Machine-learning estimates, not calculations

* 4H-SiC, defect pair of Cl replacing C and Se replacing C: ML-HSE06 hybrid DFT binding energy (positive if they attract) (Fermi level at the conduction band's bottom) 0.46 eV